{"compound": "amorphous As30Sb21Te49", "method": "ML-hybrid DFT (HSE06)", "remark": "a learned potential made the glass", "predicted bandgap energy with band tails omitted [eV]": 1.27}
{"compound": "trigonal Gd₃LuS₆ (gadolinium lutetium sulfide)", "space_group": "P3̄m1, no. 164", "method": "ML-DFT (r2SCAN)", "static dielectric constant": 15.4}
{"compound": "Ge2As9RhSe15", "space_group": "P1", "method": "ML-DFT (r2SCAN)", "isotopically pure average lattice thermal conductivity at 300 K (r2SCAN, BTE) [W m⁻¹ K⁻¹]": 0.93}
{"compound": "MoP on GaN(10-10)", "method": "ML-r2SCAN with HSE06 band edges", "remark": "this method failed a lab check", "electron injection barrier [eV]": 0.65}
{"compound": "Zn0.5625Cd0.4375Se/InAs on GaSb(001)", "method": "ML-HSE06 + SOC", "remark": "this method failed a lab check", "valence band offset Ev(first layer) − Ev(second layer) [eV]": -0.65}
{"compound": "monoclinic K₃YNp₂S₆ (potassium yttrium neptunium sulfide)", "space_group": "C2/m, no. 12", "system": "yttrium vacancy defect, in the growth that favours it most", "method": "ML-r2SCAN with HSE06 band edges", "remark": "further charges may be stable", "defect formation energy with EF halfway between the VBM and CBM [eV]": 1.55}
{"compound": "bismuth niobium oxide glass (Nb/(Bi+Nb) = 0.45)", "method": "ML-r2SCAN with HSE06's shift", "remark": "a learned potential made the glass; this method failed a lab check", "predicted Tauc band gap [eV]": 3.71}
{"compound": "triclinic KAg₂PSe₃S", "space_group": "P1̄, no. 2", "method": "ML-r2SCAN+rVV10", "formation enthalpy [eV atom⁻¹]": -0.46}